ML-r2SCAN predicts that Ra(OH)Cl (Pnma) has an effective hole mass of 4 m_e.
ML-r2SCAN+rVV10 predicts that CaNd3O4Se2Br (P-1) has an effective hole mass of 1.2 m_e.
ML-r2SCAN+rVV10 gives KCeAgS3 (Cmcm) an effective hole mass of 2.0 m_e.
ML-r2SCAN+U predicts that Ni2WO2(MnO3) (Pbam) has an effective hole mass of 6 m_e.